Surrogate-model predictions (not first-principles results)

Al₃AsP₂ [P31m]; ML-hybrid DFT (HSE06); clamped-ion dielectric permittivity ε(∞): 7.5
Mo₃Bi₅Sr₃O₁₅ [F4̄3m]; ML-DFT (r2SCAN); modulus of rigidity: 30 GPa
BiH₂N₃O₅F₄ [C2/m], fluorine antisite on the oxygen site (F_{O}); ML-r2SCAN+rVV10 with HSE06 band edges (remark: further charges may be stable); (1+/0) CTL above the VBM: 1.5 eV
junction between InAs and ZnₓCd₁₋ₓSe (x = 0.5), coherently strained to (001)-oriented GaAs; ML-HSE06 with spin–orbit coupling (remark: this method failed a lab check); VBO (InAs relative to Zn₀.₅Cd₀.₅Se): 1.1 eV